Estimates for ideal, clean interfaces

ML-r²SCAN+rVV10 gives the AuSn4(110)/Al(111) interface a work of separation of 1.34 J/m².

ML-r²SCAN+rVV10 gives the FeAl6(111)/NbSi2(10-10) interface a work of separation of 2.91 J/m².

ML-r²SCAN+rVV10 gives the LaMg2(100)/Co2FeAl(100) interface a work of separation of 3.14 J/m².

ML-r²SCAN+rVV10 gives the NdPdBi(100)/AgYTe2(100) interface a work of separation of 0.94 J/m².